Estimates only: a machine-learned model predicted what each named method would give, and no value below is a calculation or measurement. Some random noise has been added.

Based on ML-r²SCAN, the segregation energy (dopant energy at the best interface site minus that inside the semiconductor) for interstitial O at the SiGe (110) face beneath a layer of Mo3Ge (remark: an idealized interface) is estimated at about 0.0 eV.
For a system consisting of Ti-terminated Ti5Si3 (10-11) (Mn5Si3 type) coated with Pb (111), with N at 1.08 monolayer coverage at the boundary (remark: this method has passed no lab check, and failed one on pairs that react), the ML-r2SCAN+rVV10 relaxed film-substrate work of separation is 0.8 J/m².
For the Hf_W–Cu_i complex in 2H-WSe2, ML-HSE06 gives the E_b for neutral pair from neutral constituents (positive if bound) as 1.8 eV.
If ML-r²SCAN is used for Al (111)/TaB (111) (CrB type) with Al at a dose of 1.1e15 cm^-2 between film and substrate (remark: not checked against measurements), the resulting relaxed work of separation (impurity left on the energetically preferred surface) is 1.97 J/m².
